Surrogate-model predictions

cubic LaTe(100) on a hexagonal Ho(0001) substrate / ML-estimated r²SCAN+rVV10 / separation work 1.39 J m⁻²
D03 LaMg₃(110) on a trigonal SiO₂(101̄0) substrate / ML-estimated r²SCAN+rVV10 (remark: this method failed a lab check: work of separation) / separation work 3.07 J m⁻²
hexagonal MoSe₂(0001) on a cubic BP(111)B substrate / ML-estimated r²SCAN+rVV10 / separation work 0.41 J m⁻²
orthorhombic NiSi(001) on an orthorhombic FeAl₆(001) substrate / ML-estimated r²SCAN+rVV10 / separation work 3.19 J m⁻²
rhombohedral PdCoO₂(011̄2) on a cubic YH₂(111) substrate / ML-estimated r²SCAN+rVV10 / separation work 2.75 J m⁻²
tetragonal Zr₂Ni(101) on a monoclinic NbSe₃(101̄) substrate / ML-estimated r²SCAN+rVV10 / separation work 2.61 J m⁻²
Pm-3m TmIn3(100) on Pm-3m BaZrO3(100) / ML-estimated r²SCAN+rVV10 (remark: this method failed a lab check: work of separation) / separation work 1.23 J m⁻²
P6/mmm ZrB2(0001) on P-6m2 MoP(10-11) / ML-estimated r²SCAN+rVV10 / separation work 4.58 J m⁻²
hexagonal TiB₂(101̄2) on a hexagonal Pt₂B(0001) substrate / ML-estimated r²SCAN+rVV10 / separation work 3.84 J m⁻²
P6/mmm BaAg5(10-10) on Pa-3 CuS2(100) / ML-estimated r²SCAN+rVV10 / separation work 1.84 J m⁻²
TiSi₂(010) [Cmcm] on a tetragonal TaP(001) substrate / ML-estimated r²SCAN+rVV10 / separation work 4.52 J m⁻²
cubic ScAl₃(110) on a tetragonal CrO₂(110) substrate / ML-estimated r²SCAN+rVV10 / separation work 3.62 J m⁻²
MgCu2-type NdPt₂(110) on an orthorhombic Sr₂Nb₂O₇(010) substrate / ML-estimated r²SCAN+rVV10 (remark: this method failed a lab check: work of separation) / separation work 1.37 J m⁻²
cubic Laves phase YRh₂(100) on a CaCu5-type ThIr₅(101̄0) substrate / ML-estimated r²SCAN+rVV10 / separation work 3.97 J m⁻²
rhombohedral InSe(0001) on an orthorhombic Ba₂ZnSb₂(110) substrate / ML-estimated r²SCAN+rVV10 / separation work 0.33 J m⁻²
cubic TiRu(100) on a trigonal BaZnO₂(011̄2) substrate / ML-estimated r²SCAN+rVV10 (remark: this method failed a lab check: work of separation) / separation work 2.57 J m⁻²